Approximate values from a learned model for real and hypothetical materials (not calculations)

Calculations on the (100) surface of AgAlGeTe4 (I-4) with ML-r2SCAN+rVV10 yield a surface energy of 0.50 J/m².

Calculations on the AlPtGe(101) surface (P4/nmm, No. 129) with ML-r2SCAN meta-GGA yield a surface energy of 1.11 J/m².

Calculations on the LaBa3O4(111) surface (P2/c, No. 13) with ML-r2SCAN+rVV10 yield a surface energy of 0.60 J/m².

With ML-DFT (PBEsol), we obtain for the CuTaGe(210) surface (Pnma, No. 62) a surface energy of 1.70 J/m².

With ML-r2SCAN meta-GGA, we obtain for the Ga2Sr2BaSi2(112) surface (Immm, No. 71) a surface energy of 0.72 J/m².

Calculations on the Ti8CO3(11-1) surface (C2/m, No. 12) with ML-DFT (PBEsol) yield a surface energy of 2.21 J/m².

Calculations on the BeMg15Te8Se8(20-3) surface (C2, No. 5) with ML-r2SCAN meta-GGA yield a surface energy of 0.45 J/m².

With ML-r2SCAN meta-GGA, we obtain for the AlNbHf2(001) surface (P4/mmm, No. 123) a surface energy of 1.87 J/m².

With ML-r2SCAN+rVV10, we obtain for the NiBiInK(100) surface (P2_1/m, No. 11) a surface energy of 0.39 J/m².

Calculations on the orthorhombic TiGd2O5(110) surface with ML-r2SCAN+U yield a surface energy of 1.00 J/m².

With ML-r2SCAN meta-GGA, we obtain for the NH4CaBr3(001) surface (Pmc2_1, No. 26) a surface energy of 0.15 J/m².

With ML-r2SCAN meta-GGA, we obtain for the Pt2Al5Hf3(211) surface (Pm-3m, No. 221) a surface energy of 1.79 J/m².

With ML-r2SCAN meta-GGA, we obtain for the Zn4AsSeOBr(103) surface (I-4, No. 82) a surface energy of 0.44 J/m².

With ML-r2SCAN meta-GGA, we obtain for the (331) surface of Ti2VPd (Fm-3m) a surface energy of 2.17 J/m².

Calculations on the MoZr8Se6N4(11-20) surface (P3m1, No. 156) with ML-DFT (PBEsol) yield a surface energy of 1.47 J/m².

With ML-r2SCAN meta-GGA, we obtain for the (11-26) surface of CsPb(CO3)F (R3m) a surface energy of 0.28 J/m².